Every entry in this file is a machine-learned estimate of what the listed functional would return, not a calculated or measured result. Some random noise has been added.

For S at a site normally held by Si placed at the TiCu-on-Si(100) interface (remark: an idealized interface), surrogate r2SCAN gives the interfacial segregation energy as about -2.35 eV.
Estimated interface segregation energy (lowest-energy interface site minus semiconductor bulk site) for the Ta_i defect at the junction of Ni3Sb and Si(100) (remark: an idealized interface) (surrogate r2SCAN): -2.3 eV.
The E_bind for neutral defects (isolated defects minus complex) obtained with surrogate HSE06 for the As_N-Nb_Al associate in wurtzite AlN is 0.5 eV.
In surrogate r2SCAN+rVV10, the relaxed film-substrate work of separation associated with the Al3Sc(111)/Zr-terminated aluminium diboride-structured ZrB2(0001) stack with 1.2e15 atoms/cm² of B between the layers (remark: this method has passed no lab check, and failed one on pairs that react) is about 3.50 J/m^2.
If you need the work of separation (relaxed separated slabs minus the joined interface, per unit area, with the impurity on its preferred side) for an interface holding N at an areal density of 4.5 nm^-2 between In(101) and anti-anatase-structured Mo2N(100) (remark: not checked against measurements), surrogate r2SCAN gives 0.81 J/m^2.
Based on surrogate HSE06, the incremental interstitial binding energy for interstitial Pt attached to a single Sn2V defect in diamond cubic Si (Fd-3m) (remark: all defects neutral) is estimated at 3.5 eV.
Using surrogate HSE06, we find that the trap binding energy (last interstitial only, all species neutral, positive if trapped) for the defect in silicon-I made by adding interstitial Ag to a monovacancy with one C substituted in its first shell is 5.0 eV.
In the surrogate r2SCAN description of Pd-terminated delafossite-structured PdCoO2(0001) coated with Pd(001), with N at 3/4 monolayer coverage at the boundary (remark: not checked against measurements), the interfacial work of separation is 2.2 J/m^2.
In the case of a Mn–Sc defect pair (Mn_i–Sc_i) in o-HfO2 (#29), the Eb (positive means attraction) for neutral defects from surrogate HSE06 is 0.3 eV.
Note that the surrogate r2SCAN+rVV10 work of separation for an overlayer of V(110) on bixbyite-structured Y2O3(110) with 6.3e14 atoms/cm² of O at the buried interface (remark: this method failed a lab check: a work of adhesion's change between two substrates) is 1.7 J/m^2.
Turning to Hf on Si's site next to interstitial W in diamond cubic Si (Fd-3m), the surrogate HSE06 binding energy (positive if they attract) (between neutral defects) amounts to about 1.2 eV.
